Estimates for ideal, clean interfaces

Within surrogate r2SCAN+rVV10, Ti(0001) on TaN(10−11) (ε-TaN structure) (remark: this method has passed no lab check, and failed one on pairs that react) is found to have a work of separation of 4.74 J/m2.
Within surrogate r2SCAN+rVV10, a SmRh(111)/Cd(0001) stack is found to have a work of separation of 2.13 J/m2.
Within surrogate r2SCAN+rVV10, P63/m Nb3Se4(10-10) on Fd-3m Ge(110) (remark: this method failed a lab check: work of separation) is found to have a work of separation of 1.44 J/m2.
Within surrogate r2SCAN+rVV10, Fm-3m Cu(100) on I-42m NiSi3P4(102) (remark: this method failed a lab check: work of separation) is found to have a work of separation of 2.2 J/m2.
Within surrogate r2SCAN+rVV10, a Pd(100)/ZrSiS(001) stack is found to have a work of separation of 2.14 J/m2.
a CuAu3(111)/SrCl2(111) stack was studied in surrogate r2SCAN+rVV10 (remark: this method failed a lab check: work of separation), where its work of separation equals 0.42 J/m2.
a BeF2(10-11)/CdTe(110) stack was studied in surrogate r2SCAN+rVV10, where its work of separation equals 0.46 J/m2.
P4/mbm Hf3Si2(110) on Cmcm Fe3Al2Si4(001) was studied in surrogate r2SCAN+rVV10, where its work of separation equals 4.25 J/m2.
a MgTe(11-20)/CaCN2(01-12) stack was studied in surrogate r2SCAN+rVV10, where its work of separation equals 0.49 J/m2.
a Pt(100)/SrMg(100) stack was studied in surrogate r2SCAN+rVV10, where its work of separation equals 4.36 J/m2.
Within surrogate r2SCAN+rVV10, a ScPt(110)/WC(10-11) stack is found to have a work of separation of 3.37 J/m2.
Within surrogate r2SCAN+rVV10, a SrMg2As2(0001)/MgTiO3(0001) stack is found to have a work of separation of 1.2 J/m2.
Cmcm YGe3(010) on P63/mmc Zr(0001) was studied in surrogate r2SCAN+rVV10, where its work of separation equals 4.18 J/m2.
Within surrogate r2SCAN+rVV10, a MoB2(10-11)/CoGe(110) stack is found to have a work of separation of 4.31 J/m2.
a Sb(01-15)/BaF2(111) stack was studied in surrogate r2SCAN+rVV10 (remark: this method failed a lab check: work of separation), where its work of separation equals 0.21 J/m2.
Within surrogate r2SCAN+rVV10, a Ba2HfS4(001)/BaO(100) stack is found to have a work of separation of 0.47 J/m2.
a Sc4C3(100)/CaMg2As2(0001) stack was studied in surrogate r2SCAN+rVV10, where its work of separation equals 1.29 J/m2.
a NbSe2(0001)/Ge4As2Te7(0001) stack was studied in surrogate r2SCAN+rVV10 (remark: this method failed a lab check: work of separation), where its work of separation equals 0.35 J/m2.
a WTe2(001)/NbSi2(10-10) stack was studied in surrogate r2SCAN+rVV10, where its work of separation equals 1.28 J/m2.
an Au2O3(110)/tetragonal BaTiO3(110) stack was studied in surrogate r2SCAN+rVV10, where its work of separation equals 2.16 J/m2.
Within surrogate r2SCAN+rVV10, P-6m2 NbN(10-11) on I4/mmm Y2BiO2(001) is found to have a work of separation of 2.41 J/m2.
Within surrogate r2SCAN+rVV10, a WB(001)/LiPd(10-10) stack is found to have a work of separation of 3.42 J/m2.
a SrGa4(101)/YPt3(100) stack was studied in surrogate r2SCAN+rVV10, where its work of separation equals 3.82 J/m2.
Within surrogate r2SCAN+rVV10, an AcH2(110)/Cu2CdGeTe4(001) stack (remark: this method failed a lab check: work of separation) is found to have a work of separation of 1.59 J/m2.